1. CaY<sub>4</sub>Cu<sub>5</sub> in P4/mmm: ML-r2SCAN spin polarization at the Fermi level 2 %
2. NbNi4Rh in Cm: ML-r2SCAN density of states at the Fermi energy including spin-orbit interaction 0.9 per eV per atom